Machine-learning estimates, not calculations

compound & symmetry & case & method & remark & result \\
\hline
CuAu-I ordered InGaAs2 & - & nearest-neighbour configuration of substitutional Be on the Ga site and a single Li interstitial, an ordered alloy & ML-estimated HSE06 & - & defect-pair binding energy for Be_Ga(-1) + Li_i(+1) → Be_Ga–Li_i(0) 0.33 eV \\
4H-SiC & - & Fe at an interstitial site and the C_Si substitutional defect side by side & surrogate HSE06 & - & pair binding energy at total charge +1 1.18 eV \\
ferroelectric orthorhombic HfO2 & - & W_Hf substitutional defect next to Ta occupying one Hf site & ML-predicted HSE06 & - & binding energy (attraction positive) for Ta_Hf(+1) + W_Hf(+1) → Ta_Hf–W_Hf(+2) 0.05 eV \\
Hf0.5Zr0.5O2 in hafnia's polar orthorhombic form, with Hf and Zr in alternate (001) planes & - & Hf_Zr-K_i pair & surrogate HSE06 & shallow levels aren't counted & -1/-2 ionization level above the VBM 5.44 eV \\
θ-Al2O3 & C2/m & N substituting for O in the first coordination shell of W substituting for Al & ML-predicted HSE06 & - & defect-pair binding energy for N_O(-1) + W_Al(+1) → N_O–W_Al(0) 1.52 eV \\
wurtzite GaN & - & Cl on N's site next to Mg on Ga's site & ML-predicted HSE06 & - & charge-conserving binding energy for Cl_N(+2) + Mg_Ga(-1) → Cl_N–Mg_Ga(+1) 1.37 eV \\
bixbyite In2O3 & - & indium vacancy paired with a V_In vacancy & ML-HSE06 & shallow levels aren't counted & ε(+1/0) − E_V 0.95 eV \\
MgO & Fm-3m & complex of C at a Mg site and Li substituting for Mg & estimated HSE06 & - & binding energy (positive if they attract) (C_Mg(-1) + Li_Mg(-1) → C_Mg–Li_Mg(-2)) 0.09 eV \\
GaP & - & Be_i^+2, zinc-blende & ML-predicted HSE06 & - & activation energy for migration 0.84 eV \\
wurtzite AlN & - & Be_i-Co_i pair & estimated HSE06 & - & binding energy (positive if they attract) (between neutral defects) 0.75 eV \\
InGaZnO4 & P2/m & Nb on In's site next to Re on Zn's site, an ordered alloy & ML-estimated HSE06 & shallow levels aren't counted & thermodynamic charge transition level (+4/+3) from the valence band 2.05 eV \\
BAs & F-43m & 0 state of Nb(B) diffusing via V(B), zinc-blende & estimated HSE06 & - & rate-limiting migration barrier 3.95 eV \\